Estimated by a model fitted to DFT

m-hafnium dioxide, interstitial N atom paired with Fe on the Hf site (N_i–Fe_Hf) | ML-hybrid DFT (HSE06) | binding energy (positive if they attract) (between neutral defects): 2.48 eV
3C-SiC [F-43m], Sn on C's site next to interstitial Cl | estimated hybrid DFT (HSE06) | binding energy (positive if they attract) (Fermi level at the conduction band's bottom): 0.31 eV